Estimated by a model fitted to DFT

Cu3Au(111) coating on NiGe(011) by estimated r2SCAN+rVV10 (remark: this method has passed no lab check, and failed one on pairs that react) -> interface separation energy 2.3 J/m²
hexagonal NbN(10-10) covered by tetragonal Hf3Te2(001) by estimated r2SCAN+rVV10 -> work of separation per unit area 0.5 J/m²
tetragonal Sr4P2O(001) covered by hexagonal LiNbO2(0001) by estimated r2SCAN+rVV10 -> work of separation per unit area 1.3 J/m²
orthorhombic Ag3PS4(100) covered by hexagonal CaIn2P2(0001) by estimated r2SCAN+rVV10 -> work of separation per unit area 1.3 J/m²